## Al2TeSe (P-6m2), at 300 K
ML-r2SCAN+rVV10 results
four phonon percent of heat carrying phonons scattering: 10.7